Formula & Space group & Theory & Remark & Result \\
\hline
amorphous 76.1La$_{2}$O$_{3}$·16.5MgO·7.3Al$_{2}$O$_{3}$ & - & ML-r²SCAN+rVV10 & a learned potential made the glass & formation energy -3.57 eV/atom \\
CoAlGdF$_{8}$ & No. 71 & ML-r²SCAN+U & - & hole mass 27.7 m_e \\